Estimates, from a fitted model

Table. ML-estimated volume per atom [Å³].
InSiSe3: 25.1
YZnAl: 20.6
Cs6Rb3Mg2Bi3F22: 19.72
Li6YAl3O9: 10.25
Rb2HfMo3O12: 17.67
LiAl2I (Fm-3m): 24.3
Li0.4MoSe0.09O2.91: 12.67
Tl4CuI6: 36.7